Estimates, from a fitted model

# ML-estimated bandgap [eV]; ML-estimated volume per atom [Å³/atom]
YAl(BO3)2, 7.37 9.54
Ge0.6N0.4, 1.43 15.37
Mn0.9Te0.1Se, 1.62 22.0
rhombohedral Li6Br4O (R-3c, #167), 6.15 17.76
HfTe0.4S1.6 (P-3m1), 1.16 24.1
Cs0.15K0.85Se2Yb, 2.01 28.5
In1.88Ga0.12HgSe4, 1.42 27.9
Gd0.8Al1.2TiO5, 3.78 11.24